{"formula": "amorphous As10Se50Te40", "xc": "ML-r²SCAN+rVV10", "remark": "a learned potential made the glass", "energy of formation [eV per atom]": 0.08}
{"formula": "amorphous Ge0.92H0.08 (mass density 2.226 g cm⁻³)", "xc": "ML-r²SCAN+rVV10", "remark": "a learned potential made the glass", "energy of formation [eV per atom]": 0.32}
{"formula": "amorphous Ta2O5-ZrO2 (26.1 mol% ZrO2, balance Ta2O5)", "xc": "ML-r²SCAN+rVV10", "remark": "a learned potential made the glass", "energy of formation [eV per atom]": -3.11}
{"formula": "amorphous Si40Te37Ag23", "xc": "ML-r²SCAN+rVV10", "remark": "a learned potential made the glass", "energy of formation [eV per atom]": 0.12}